Predictions of a model fitted to DFT for materials that may not exist (not calculations):

Task: estimate the ML-r²SCAN+rVV10 with HSE06 band edges result for Au(111) on top of X1 oxyorthosilicate-type La2SiO5(100).
Answer: n-type Schottky barrier 3.83 eV

Task: estimate the ML-r²SCAN+rVV10 result for a-Ge30Te65S5 (at.%) (remark: a learned potential made the glass).
Answer: Young's modulus (Y) 21.2 GPa

Q: What does ML-r²SCAN+rVV10 give for Li1 Rb1 Te1 (Pnma) (remark: without LO-TO splitting)?
A: The top zone-centre optical mode is 354 cm⁻¹.

Task: estimate the ML-r²SCAN+rVV10 result for Pr3 Rh1 Te4 (Cc).
Answer: hole effective mass mp* 0.80 m₀

Task: estimate the ML-HSE06 result for As1 Bi15 Mg32 O72 (P3).
Answer: estimated energy gap 2.77 eV

Task: estimate the ML-HSE06 result for Pt1 Si1 Sm1 (I41md) (remark: 4f levels left out).
Answer: estimated energy gap 0.00 eV

Q: What does ML-r2SCAN give for the (1 1 4) Au3 Nb12 V1 surface (Pmmm)?
A: The work function Φ is 3.98 eV.

Q: What does ML-HSE06 + SOC give for the In0.0625Ga0.9375P0.3125Sb0.6875/AlSb interface, (001) orientation, at the in-plane lattice constant of GaSb (remark: this method failed a lab check)?
A: The valence band offset ΔEv (positive if lower in AlSb) is 0.36 eV.

Task: estimate the ML-r2SCAN result for lithium iodide (P63/mmc).
Answer: electronic part of the relative permittivity at the r²SCAN level 3.73

Q: What does ML-HSE06 on a learned potential's paths give for O vacancy (Vac_O) diffusion in bismuth orthoborate (I4/mcm) (ion charge: -2, path: the easiest)?
A: The activation barrier for hopping is 0.54 eV.

Task: estimate the ML-r²SCAN+U and HSE06 result for zinc(II) chloride (Fm-3m).
Answer: electronic part of the relative permittivity (εel) 3.30

Task: estimate the ML-r2SCAN result for Bi1 Mn1 Ta3 (P4/mmm).
Answer: bulk modulus B 85 GPa

Task: estimate the ML-r²SCAN with hybrid band edges result for 4H-SiC covered by amorphous Be0.7N0.3O1.45 (remark: a learned potential made the glass; this method failed a lab check).
Answer: electron tunneling barrier 1.30 eV

Q: What does ML-r2SCAN give for neutral Va_Tc in Tc2 Ti1 V2 (R-3m) (under technetium-rich conditions)?
A: The formation energy E_f is 3.59 eV.

Q: What does ML-r2SCAN give for a-Mo61Ti10Nb7Te22 (at.%) (remark: a learned potential made the glass; the modulus is about 15% above a fully relaxed glass's)?
A: The Young's modulus (Y) is 105 GPa.

Task: estimate the ML-r2SCAN result for an isolated Ti solute atom in fcc copper.
Answer: dissolution energy from the elemental solute 0.26 eV

Q: What does ML-r2SCAN give for the (11-20) Ni9 Ti2 Y1 surface (R-3m)?
A: The E_surf is 2.22 J m-2.

Task: estimate the ML-r²SCAN+rVV10 result for Cs8Li2UBi2Se12 (P1).
Answer: hole effective mass mp* 8.3 m₀

Q: What does ML-r²SCAN with HSE06 band edges give for Pb_Bi in mullite-type Bi2Al4O9 (remark: further charges may be stable)?
A: The E(0/-1) - E_VBM is 1.25 eV.

Q: What does ML-r²SCAN with HSE06 band edges give for Zr_Ac in Ac2 S2 Se1 (Immm) (remark: further charges may be stable)?
A: The E(+1/0) - E_VBM is 2.31 eV.

Task: estimate the ML-r²SCAN+U result for the (11-1) surface of SrNi15Si8O32 (C2/m).
Answer: E_surf 1.68 J m-2

Q: What does ML-r²SCAN, quasi-harmonic to first order give for Ni1 Si1 Zr1 (Pnma)?
A: The αV/3 at room temperature (r2SCAN) is 8.5 ×10⁻⁶ K⁻¹.

Q: What does ML-r²SCAN with HSE06 band edges give for a ZrZn2 contact to AlGaAs2(001) (remark: this method failed a lab check)?
A: The n-type Schottky barrier is 0.79 eV.

Task: estimate the ML-HSE06 result for tristrontium magnesium disilicate (P-3).
Answer: electronic part of the relative permittivity (εel) 2.96